Surrogate-model predictions

Calculations on tetragonal TiAlN<sub>2</sub>(110) [rock salt (100)]/tetragonal XeF<sub>2</sub>(101) with estimated r²SCAN+rVV10 (remark: this method failed a lab check: work of separation) yield a work of separation (WoS) of 3.87 J m-2.
With estimated r²SCAN+rVV10, we obtain for orthorhombic Pd<sub>2</sub>B(101)/hexagonal TaS<sub>2</sub>(0001) a work of separation (WoS) of 1.18 J m-2.